Estimated by a model fitted to DFT

[ML-estimated r²SCAN+rVV10] TiAl(101)/LuPd(100) interface: work of separation (WoS) = 3.1 J m-2
[ML-estimated r²SCAN+rVV10] In(110)/BaPd(010) interface: work of separation (WoS) = 1.3 J m-2
[ML-estimated r²SCAN+rVV10] NbP(101)/Tl(10-10) interface: work of separation (WoS) = 1.5 J m-2
[ML-estimated r²SCAN+rVV10] NiAl(111)/CaMg₂Bi₂(0001) interface (remark: this method failed a lab check: work of separation): work of separation (WoS) = 2.1 J m-2
[ML-estimated r²SCAN+rVV10] K(110) on B-ended TaB2(0001) (aluminium diboride structure) (remark: this method has passed no lab check, and failed one on pairs that react): interfacial cleavage energy = 1.4 J m-2
[ML-estimated r²SCAN+rVV10] YAg(111)/BeSe(110) interface (remark: this method failed a lab check: work of separation): work of separation (WoS) = 1 J m-2
[ML-estimated r²SCAN+rVV10] NbSe₃(001)/TaGe₂(10-10) interface: work of separation (WoS) = 1.6 J m-2
[ML-estimated r²SCAN+rVV10] Hf₂Si(001)/CaAg(010) interface: work of separation (WoS) = 1.9 J m-2
[ML-estimated r²SCAN+rVV10] Ni₃Se₂(10-11)/Ta₂Ni(110) interface: work of separation (WoS) = 3.6 J m-2
[ML-estimated r²SCAN+rVV10] P6/mmm VB2(10-11) on Cmc21 Sr2Nb2O7(010) (remark: this method failed a lab check: work of separation): work of separation (WoS) = 0.7 J m-2
[ML-estimated r²SCAN+rVV10] Fe₃O₄(100)/ZnGa₂O₄(100) interface (remark: this method failed a lab check: work of separation): work of separation (WoS) = 2.4 J m-2
[ML-estimated r²SCAN+rVV10] YPO₄(100)/As₂SO₆(001) interface: work of separation (WoS) = 0.5 J m-2
[ML-estimated r²SCAN+rVV10] Cu₃NbS₄(110)/Mg₂Sn(110) interface: work of separation (WoS) = 0.8 J m-2
[ML-estimated r²SCAN+rVV10] In(110)/As₂Te₃(100) interface (remark: this method failed a lab check: work of separation): work of separation (WoS) = 0.5 J m-2
[ML-estimated r²SCAN+rVV10] LaLuO₃(100)/LiAlSi(110) interface: work of separation (WoS) = 1.8 J m-2
[ML-estimated r²SCAN+rVV10] Pm-3m TiRe(110) on Fm-3m Li2Se(111) (remark: this method failed a lab check: work of separation): work of separation (WoS) = 0.9 J m-2